Ag18Cu27Zn10Ca5 (C2/m, monoclinic) was studied in ML-DFT-r2SCAN, where its transport spin polarisation equals 18 %.
Within ML-r²SCAN shifted to the HSE06 gap, Zn2BeBr4F2 (Amm2, orthorhombic) is found to have a direct-transition absorption onset at α = 10 × 10⁴ cm⁻¹ of 5.8 eV.